Estimated by a model fitted to DFT

Task: estimate the estimated r2SCAN+rVV10 result for CaPtO₃(110) [Cmcm] on TiPtGe(110) [F4̄3m].
Answer: work of separation 4 J/m²

Task: estimate the estimated r2SCAN+rVV10 result for BaAgP(101̄2) [P6₃/mmc] on GeTe(112̄0) [R3m].
Answer: work of separation 1.1 J/m²

Q: What does estimated r2SCAN+rVV10 give for HoTl(110) [Pm3̄m] on Ru₂Si(100) [Pnma]?
A: The work of separation is 3.7 J/m².

Q: What does estimated r2SCAN+rVV10 give for Rh(110) [Fm3̄m] on ZnO(101̄0) [P6₃mc] (remark: this method failed a lab check: work of separation)?
A: The work of separation is 1.9 J/m².

Task: estimate the estimated r2SCAN+rVV10 result for CaF₂(110) [Fm3̄m] on SnS(100) [Pnma].
Answer: work of separation 0.4 J/m²

Task: estimate the estimated r2SCAN+rVV10 result for TaB(010) [Cmcm] on Co₂Si(100) [Pnma].
Answer: work of separation 6.5 J/m²

Q: What does estimated r2SCAN+rVV10 give for CuMnAs(001) [P4/nmm] on Ba₂CaWO₆(110) [I4/m] (remark: this method failed a lab check: work of separation)?
A: The work of separation is 1.2 J/m².

Task: estimate the estimated r2SCAN+rVV10 result for F-43m ZnSe(110) on Pnma YScO3(100).
Answer: work of separation 1.2 J/m²

Task: estimate the estimated r2SCAN+rVV10 result for NdZn(100) [Pm3̄m] on YCu₅(0001) [P6/mmm].
Answer: work of separation 2.7 J/m²

Q: What does estimated r2SCAN+rVV10 give for Nb₂C(100) [Pnma] on MnPt(101) [P4/mmm]?
A: The work of separation is 3.1 J/m².

Q: What does estimated r2SCAN+rVV10 give for BaTe₃(101) [P4̄2₁m] on Ba₂PCl(0001) [R3̄m]?
A: The work of separation is 0.5 J/m².

Task: estimate the estimated r2SCAN+rVV10 result for Cmcm YGe3(010) on Pnma HfSi(001).
Answer: work of separation 2.4 J/m²

Q: What does estimated r2SCAN+rVV10 give for NaF(001) covered by K(110) (remark: this method failed a lab check: a work of adhesion's change between two substrates)?
A: The work of separation is 0.2 J/m².

Q: What does estimated r2SCAN+rVV10 give for AlF₃(101̄0) covered by In(101) (remark: this method failed a lab check: a work of adhesion's change between two substrates)?
A: The work of separation is 0.2 J/m².

Q: What does estimated r2SCAN+rVV10 give for Im-3m V(100) on P63/mmc AuSn(10-11)?
A: The work of separation is 3.2 J/m².

Q: What does estimated r2SCAN+rVV10 give for YVO₄(100) [I4₁/amd] on RbN₃(100) [I4/mcm]?
A: The work of separation is 0.9 J/m².

Q: What does estimated r2SCAN+rVV10 give for corundum-type Al₂O₃(011̄2) covered by RuAl(110) (remark: this method failed a lab check: a work of adhesion's change between two substrates)?
A: The work of separation is 1.5 J/m².

Q: What does estimated r2SCAN+rVV10 give for TaN-ended Ta₂N(1̄21̄1) covered by CuZn(110) (remark: this method has passed no lab check, and failed one on pairs that react)?
A: The work of separation is 3.1 J/m².

Task: estimate the estimated r2SCAN+rVV10 result for P21/m MoTe2(001) on R-3m RbYS2(0001) (remark: this method failed a lab check: work of separation).
Answer: work of separation 0.3 J/m²

Task: estimate the estimated r2SCAN+rVV10 result for AuBr(001) [P4₂/ncm] on PbTiO₃(100) [Pm3̄m].
Answer: work of separation 0.3 J/m²

Q: What does estimated r2SCAN+rVV10 give for Ni₃Sn₄(100) [C2/m] on Hf₃Si₂(111) [P4/mbm]?
A: The work of separation is 3.3 J/m².

Task: estimate the estimated r2SCAN+rVV10 result for P4/mmm TiAl(110) on P-3m1 Ag2F(10-10).
Answer: work of separation 3 J/m²

Q: What does estimated r2SCAN+rVV10 give for YGe(001) [Cmcm] on Cu₆Sn₅(001) [C2/c]?
A: The work of separation is 2 J/m².

Q: What does estimated r2SCAN+rVV10 give for NiGe(001) [Pnma] on Sr(101̄1) [P6₃/mmc]?
A: The work of separation is 2.1 J/m².

Task: estimate the estimated r2SCAN+rVV10 result for Im-3m Fe(100) on Cmcm Hf3AlN(021).
Answer: work of separation 4.8 J/m²

Q: What does estimated r2SCAN+rVV10 give for P-6m2 NbN(10-10) on Cmc21 Rb2S3(010) (remark: this method failed a lab check: work of separation)?
A: The work of separation is 0.6 J/m².

Q: What does estimated r2SCAN+rVV10 give for GaP(110) [F4̄3m] on KBr(110) [Fm3̄m]?
A: The work of separation is 0.3 J/m².

Task: estimate the estimated r2SCAN+rVV10 result for V₂C(010) [Pbcn] on Ta(100) [Im3̄m].
Answer: work of separation 4.8 J/m²

Q: What does estimated r2SCAN+rVV10 give for Cd(0001) on MoSi-ended Mo3Si(001) (A15 structure) (remark: this method has passed no lab check, and failed one on pairs that react)?
A: The work of separation is 1.8 J/m².

Q: What does estimated r2SCAN+rVV10 give for Ta₂Se(001) [P4/nmm] on Bi₁₂SiO₂₀(100) [I23] (remark: this method failed a lab check: work of separation)?
A: The work of separation is 0.4 J/m².

Task: estimate the estimated r2SCAN+rVV10 result for C(0001) [P6₃/mmc] on AuSn₄(001) [Ccce].
Answer: work of separation 0.3 J/m²

Q: What does estimated r2SCAN+rVV10 give for Pm-3n W(110) on Pm-3m ScAl3(110)?
A: The work of separation is 4.2 J/m².